At the ML-HSE06 level, As8In8Mn7S8Sn (#1) shows a predicted band gap with SOC of 0.7 eV.